Formula; Space group; Functional; Estimated minimum vertical band gap in the presence of SOC [eV]
Sr2SbH; P4/nmm, no. 129; ML-r2SCAN+rVV10; 1.21